Crystal	Space group	Method	ρ [g cm⁻³]
hexagonal MoSe2Te2W	P-6m2, #187	ML-rev-vdW-DF2	8.36